Surrogate-model predictions for known or invented materials

With ML-HSE06, we obtain for an oxygen-site vacancy in Au2(S2O5)(SO3)2 (space group C2/c, monoclinic) (remark: further charges may be stable) an E(+1/0) - E_VBM of 0.73 eV.
Calculations on Ti on Ta's site in AgTaO3 (space group R-3c) with ML-HSE06 (remark: further charges may be stable) yield an E(+1/0) - E_VBM of 0.45 eV.
Calculations on a carbon-for-nitrogen substitution in Ac2NSBr (space group C2/m, monoclinic) with ML-HSE06 (remark: further charges may be stable) yield an E(+1/0) - E_VBM of 0.96 eV.
Calculations on hydrogen at an interstitial site in magnesium diselenite (MgSe2O5) (space group Pbcn, orthorhombic) with ML-r²SCAN with HSE06 band edges (remark: further charges may be stable) yield an E(+1/0) - E_VBM of 2.48 eV.
Calculations on a chlorine-for-oxygen substitution in BiGaO3 (space group R3c, rhombohedral) with ML-r²SCAN with HSE06 band edges (remark: further charges may be stable) yield an E(+1/0) - E_VBM of 4.00 eV.
With ML-HSE06, we obtain for N on O's site in Ba(OH)I (space group Pnma) (remark: further charges may be stable) an E(+1/0) - E_VBM of 1.81 eV.
With ML-r²SCAN+rVV10 with HSE06 band edges, we obtain for an iodine-site vacancy in Ca4BiTe2I (space group I4/mmm, tetragonal) (remark: further charges may be stable) an E(+1/0) - E_VBM of 1.16 eV.
With ML-HSE06, we obtain for a tungsten-for-niobium substitution in corundum-type Mg4Nb2O9 (remark: further charges may be stable) an E(+1/0) - E_VBM of 4.11 eV.
Calculations on an oxygen self-interstitial in strontia (SrO) (space group P63/mmc, hexagonal) with ML-DD-RSH-CAM (remark: further charges may be stable) yield an E(+1/0) - E_VBM of 1.14 eV.
With ML-r²SCAN+rVV10 with HSE06 band edges, we obtain for a nitrogen-for-selenium substitution in Ce2H2SeS (space group P-3m1, trigonal) (remark: further charges may be stable) an E(+1/0) - E_VBM of 0.56 eV.
With ML-HSE06, we obtain for a carbon-for-oxygen substitution in YSc3O6 (space group Ia-3, cubic) (remark: further charges may be stable) an E(+1/0) - E_VBM of 3.05 eV.
With ML-r²SCAN+rVV10 with HSE06 band edges, we obtain for I on Se's site in ZrSe2 (space group P-3m1) (remark: further charges may be stable) an E(+1/0) - E_VBM of 0.94 eV.